Please note that all values here are machine-learned estimates of the indicated method's results, not actual calculations or measurements. Some random noise has been added.

Here the segregation energy for substitutional P placed at the amorphous Ga2O3-on-Si3Ge(001) interface (remark: an idealized interface; a learned potential made the glass) is given by ML-r2SCAN as -1.0 eV.
With ML-r2SCAN, the dopant segregation energy (positive if the dopant prefers the semiconductor interior to every interface site) for Zn at a site normally held by Ge where Cr3Ge meets Ge(111) (remark: an idealized interface) is -0.87 eV.
The ML-r2SCAN prediction for the minimum segregation energy (interface minus semiconductor interior, at the most favourable site) of interstitial Au at the interface of SiGe(001) with an overlayer of OsO2 (remark: an idealized interface) is about -3.2 eV.
Estimated interfacial segregation energy for substitutional Al at the plane of contact between Ta and Ge(111) (remark: an idealized interface) (ML-r2SCAN): -0.07 eV.
Turning to C occupying one Si site at the buried interface of amorphous Dy0.9Si0.1O1.55-covered SiGe(001) (remark: an idealized interface; a learned potential made the glass), the ML-r2SCAN segregation energy (best interface site versus semiconductor bulk, negative values favour pile-up) amounts to -1.2 eV.
Result for an extra Ni atom between lattice sites placed at the Lu5Si3-on-Si(001) interface (remark: an idealized interface), ML-r2SCAN level, interfacial segregation energy: -1.62 eV.
Modelling Ga substituting for Si at the interface of Si(111) with an overlayer of WNi4 (remark: an idealized interface) with ML-r2SCAN, one finds that the interface segregation energy is about -0.49 eV.
